# Values estimated by a neural network for known or invented materials (not first-principles results)

ML-r2SCAN run on Ti2RaSrO6 [C2/c] finished: mean electron mass = 3.2 electron masses
ML-r2SCAN run on RbReF8 [P4/nmm] finished: mean electron mass = 15.8 electron masses
ML-r²SCAN+rVV10 run on BaSrSbCl [R3m] finished: mean electron mass = 0.43 electron masses
ML-r²SCAN+rVV10 run on TcGaTl7Br12 [C2] finished: mean electron mass = 8.2 electron masses
ML-r²SCAN+rVV10 run on ZnLiPS4 [I-4] finished: mean electron mass = 1.25 electron masses
ML-r²SCAN+rVV10 run on TlSrTaS4 [P21/m] finished: mean electron mass = 1.19 electron masses
ML-r2SCAN run on WSr3O6 [P2_1/c] finished: mean electron mass = 1.09 electron masses
ML-r²SCAN+rVV10 run on Au2SrGeSe4 [I222] finished: mean electron mass = 0.41 electron masses
ML-r2SCAN run on Zn2CdBaF8 [I422] finished: mean electron mass = 0.51 electron masses
ML-r²SCAN+rVV10 run on LaTlS2 [R-3m] finished: mean electron mass = 1.32 electron masses
ML-r²SCAN+U run on Mg2Fe5Ge2O12 [Cm] finished: mean electron mass = 5.3 electron masses
ML-r2SCAN run on H8C6N4O3 [I-42m] finished: mean electron mass = 5.4 electron masses
ML-r²SCAN+rVV10 run on CdI2 [P6_3mc] finished: mean electron mass = 0.48 electron masses
ML-r2SCAN run on Na3Mg2SbO6 [C2/m] finished: mean electron mass = 0.42 electron masses
ML-r²SCAN+rVV10 run on YGdCs2Se4 [P-3m1] finished: mean electron mass = 0.57 electron masses
ML-r2SCAN run on AgSbOS [P2_1] finished: mean electron mass = 0.72 electron masses
ML-r²SCAN+rVV10 run on C2H8Cl2N4O2Ca [P-1] finished: mean electron mass = 0.87 electron masses
ML-r2SCAN run on Sr6N3H2F [R-3] finished: mean electron mass = 0.79 electron masses
ML-r²SCAN+U run on Mg2Al2V2Ga2O13 [C2/m] finished: mean electron mass = 5.4 electron masses
ML-r²SCAN+rVV10 run on SbAsTe3 [P31c] finished: mean electron mass = 0.163 electron masses
ML-r²SCAN+rVV10 run on B11H24C11BrNO8 [P-1] finished: mean electron mass = 10.8 electron masses
ML-r²SCAN+rVV10 run on RuCd3Rb2Br5Cl7 [P1] finished: mean electron mass = 12.8 electron masses
ML-r2SCAN run on CdZrB2O6 [R-3c] finished: mean electron mass = 0.84 electron masses
ML-r²SCAN+rVV10 run on CsRe3S4Br2 [P21/c] finished: mean electron mass = 2.9 electron masses